Estimated by a model fitted to DFT

Formula & Symmetry & Case & Functional & Remark & Result \\
\hline
diamond & - & complex of a Te_C substitution and a Fe atom at an interstitial site & ML-HSE06 & - & binding energy in the neutral charge state 2.02 eV \\
cubic CaF2 & - & Sn_Ca-Cr_i pair & ML-predicted HSE06 & - & stabilization energy of the pair in Sn_Ca(-2) + Cr_i(-1) → Sn_Ca–Cr_i(-3) 0.95 eV \\
rock-salt MgO & - & Ni_i interstitial beside an extra, interstitial H atom & ML-HSE06 & shallow levels aren't counted & +3/+2 charge-state transition energy above the VBM 1.81 eV \\
3C-SiC & - & interstitial Mn atom as a nearest neighbour of Na at an interstitial site & estimated HSE06 & - & binding energy (positive if they attract) (Mn_i(+1) + Na_i(+1) → Mn_i–Na_i(+2)) -0.08 eV \\
low quartz (SiO2) & - & O_Si-O_i complex & ML-estimated HSE06 & shallow levels aren't counted & ε(0/-1) above the valence band maximum 4.04 eV \\
rhombohedral YOF & - & Zr(i) [+4] & surrogate r2SCAN & - & kinetic barrier to long-range diffusion 2.43 eV \\
LaAlO3 & - & S(i) in the -2 charge state, rhombohedral & ML-predicted r2SCAN & - & kinetic barrier to long-range diffusion 1.27 eV \\
baddeleyite (ZrO2) & - & B_Zr-La_Zr pair & ML-HSE06 & - & binding energy for B_Zr(0) + La_Zr(0) → B_Zr–La_Zr(0) 1.89 eV \\
Si2N2O & Cmc21 & Sc on Si's site next to W on Si's site & ML-estimated HSE06 & - & binding energy of the -2 complex -0.35 eV \\
zircon-type HfSiO4 & - & complex of B at a Hf site and a Fe atom at an interstitial site & ML-predicted HSE06 & - & fixed-charge binding energy (q = +3) 3.35 eV \\
monoclinic HfO2 & P21/c & extra Na atom between lattice sites next to K on the Hf sublattice & surrogate HSE06 & - & binding energy (positive if they attract) (between neutral defects) 5.06 eV \\
α-Al2O3 & R-3c & nearest-neighbor pair of a S_O substitution and B substituting for Al & surrogate HSE06 & - & binding energy for E_F pinned at mid-gap 1.29 eV \\